Estimates for ideal, clean interfaces

## film of cubic V(100) on tetragonal Mo₂N(001)
ML-estimated r2SCAN+rVV10 results
work of separation per unit area: 6.16 J/m²

## film of cubic SrTiO₃(100) on tetragonal Cu₂CdGeTe₄(001)
ML-estimated r2SCAN+rVV10 results
work of separation per unit area: 0.68 J/m²

## P6/mmm LaGa2(10-11) on Pm-3m LaPd3(111)
ML-estimated r2SCAN+rVV10 results
work of separation per unit area: 2.12 J/m²

## I-42m V3S(110) on Fm-3m Ca(110)
ML-estimated r2SCAN+rVV10 results
work of separation per unit area: 1.71 J/m²

## film of tetragonal Gd₂BiO₂(103) on cubic Li(110)
ML-estimated r2SCAN+rVV10 results
work of separation per unit area: 1.24 J/m²

## La(001) on Ni2Si(100) (Co2Si structure)
ML-estimated r2SCAN+rVV10 results
remark: this method has passed no lab check, and failed one on pairs that react
interface separation energy: 3.2 J/m²

## film of hexagonal Ru(0001) on rhombohedral ScBO₃(10-11)
ML-estimated r2SCAN+rVV10 results
remark: this method failed a lab check: work of separation
work of separation per unit area: 0.82 J/m²

## film of hexagonal Ru(10-10) on tetragonal TiAl(110)
ML-estimated r2SCAN+rVV10 results
work of separation per unit area: 5.07 J/m²

## P-3m1 La2O3(0001) on R-3 CrCl3(0001)
ML-estimated r2SCAN+rVV10 results
work of separation per unit area: 0.27 J/m²

## film of orthorhombic Ni₂Si(100) on hexagonal Tl(10-10)
ML-estimated r2SCAN+rVV10 results
work of separation per unit area: 1.95 J/m²

## film of hexagonal Hf₅Si₃(10-11) on orthorhombic YGe(010)
ML-estimated r2SCAN+rVV10 results
work of separation per unit area: 2.62 J/m²

## film of cubic Li(110) on trigonal Ba₃MgNb₂O₉(11-20)
ML-estimated r2SCAN+rVV10 results
remark: this method failed a lab check: work of separation
work of separation per unit area: 1.36 J/m²